Output of a DFT surrogate for materials that may not exist (not simulated directly).

cubic Au5BiIn7Sr3 (Fm-3m) by ML-DFT-r2SCAN → bulk modulus 58 GPa
Ca3Ac22C8Br40 (P-1) by ML-r2SCAN+rVV10 → bulk modulus 30.8 GPa
hexagonal Ce3Co4O14Th (P-6) by ML-r2SCAN+U → bulk modulus 210 GPa
cubic Br3PSr3 (I4_132) by ML-r2SCAN+rVV10 → bulk modulus 26.6 GPa
rhombohedral Ca3GeSSe3 (R3m) by ML-DFT-r2SCAN → bulk modulus 49.0 GPa
monoclinic AtH3LiN (P2_1) by ML-DFT-r2SCAN → bulk modulus 11.6 GPa
La2MgSiN4 (P21/m) by ML-DFT-r2SCAN → bulk modulus 132 GPa
monoclinic C14H12N6O6Zn (P2_1/c) by ML-r2SCAN+rVV10 → bulk modulus 23.4 GPa
tetragonal B8Cr4Ni3Rh3V2 (P4mm) by ML-DFT-r2SCAN → bulk modulus 245 GPa
rhombohedral Pb3S4Sr (R-3m) by ML-r2SCAN+rVV10 → bulk modulus 59 GPa
tetragonal FPbSe2Y (P4/nmm) by ML-r2SCAN+rVV10 → bulk modulus 60 GPa
tetragonal As6Ba2GaIn3Mg (P4bm) by ML-r2SCAN+rVV10 → bulk modulus 46.6 GPa